These calculated values have been blurred a little, so none is exact

crystal	symmetry	system	method	remark	result
hexagonal BN	-	interstitial tin diffusion, q = 0, unpaired electrons: 2	approximate r²SCAN	-	E$_m$ in the (0 0 1) plane 0.02 eV
hexagonal La$_2$O$_3$	-	interstitial antimony diffusion, q = +5	approximate HSE	-	E$_m$ in the (0 0 1) plane 2.37 eV
Y2O3	Ia-3	As migration by the interstitial mechanism, bixbyite, charge -1	approximate r²SCAN	-	energy barrier for three-dimensional migration 1.07 eV
TiSi2	Fddd	Zn migration by the vacancy mechanism, C54, on Ti's site, paired with a vacancy of Ti	approximate r²SCAN	-	migration barrier along [1 0 -1] 3.99 eV
θ-Al$_2$O$_3$	-	interstitial arsenic diffusion, q = -1	approximate HSE	-	migration barrier along [0 1 0] 0.44 eV
rocksalt MgO	-	interstitial sulfur diffusion, q = +2	approximate r²SCAN	-	E$_m$ in the (1 1 1) plane 0.22 eV
hcp Ti	-	vacancy-assisted diffusion of substitutional platinum on titanium sites	approximate r²SCAN	-	E$_m$ in the (0 0 1) plane 1.05 eV
Y3Al5O12	Ia-3d	In migration by the interstitial mechanism, garnet, charge +3	approximate HSE	-	energy barrier for three-dimensional migration 1.52 eV
α-quartz GeO$_2$	-	interstitial helium diffusion, q = 0	approximate HSE	-	migration barrier along [0 0 1] 0.14 eV
rutile SnO$_2$	-	interstitial chlorine diffusion, q = +1	approximate r²SCAN	-	migration barrier along [0 0 1] 0.7 eV
zincblende ZnS	-	interstitial oxygen diffusion, q = 0	approximate r²SCAN	-	energy barrier for three-dimensional migration 1.8 eV
bixbyite Sc$_2$O$_3$	-	interstitial zirconium diffusion, q = +4	approximate HSE	-	energy barrier for three-dimensional migration 2.8 eV
LaAlO3	R-3c	H migration by the interstitial mechanism, rhombohedral, charge +1	approximate r²SCAN	-	energy barrier for three-dimensional migration 0.18 eV
fluorite-type CaF$_2$	-	interstitial gold diffusion, q = -1	approximate HSE	In r2SCAN a form with the displaced host atom further from the guest, or the host further rearranged, lies up to 0.6 eV below the lowest compact form; The lowest form's or the saddle's largest moves, in the smaller cell and then in HSE06, add up to over 0.8 Å, so HSE06's value is less sure	E$_m$ in the (1 1 1) plane 0.23 eV
zircon-type ZrSiO$_4$	-	interstitial germanium diffusion, q = +4	approximate r²SCAN	r2SCAN's barrier changed by +0.51 eV from the smaller supercell to the larger, so it may not be converged in the cell's size	migration barrier along [0 0 1] 1.54 eV
rhombohedral YOF	-	vacancy-assisted diffusion of substitutional boron on yttrium sites, q = -3	approximate r²SCAN	The lowest form's or the saddle's largest moves, in the smaller cell and then in HSE06, add up to over 0.8 Å, so HSE06's value is less sure	E$_m$ in the (0 0 1) plane 2.71 eV
wurtzite BeO	-	interstitial cobalt diffusion, q = +1, unpaired electrons: 2	approximate HSE	-	E$_m$ in the (0 0 1) plane 0.57 eV
ZnSe	F-43m	Zr migration by the interstitial mechanism, zinc-blende, charge +2, unpaired electrons: 2	approximate r²SCAN	The search reached its limit of time before it had tried every likely hop, so a lower path is likelier than usual; If the spin changes on the way, to 0 unpaired electrons, the barrier in r2SCAN could be as low as 0.74 eV; If the spin changes on the way, to 0 unpaired electrons, the barrier in HSE06 could be as low as 0.90 eV	energy barrier for three-dimensional migration 1.14 eV
CdTe	F-43m	Ta migration by the interstitial mechanism, zinc-blende, charge +2, unpaired electrons: 3	approximate r²SCAN	The search reached its limit of time before it had tried every likely hop, so a lower path is likelier than usual; If the spin changes on the way, to 1 unpaired electrons, the barrier in r2SCAN could be as low as 0.87 eV	energy barrier for three-dimensional migration 0.63 eV
GaN	P63mc	Hf migration by the vacancy mechanism, wurtzite, on Ga's site, paired with a vacancy of Ga, charge -2	approximate HSE	-	E$_m$ in the (0 0 1) plane 2.39 eV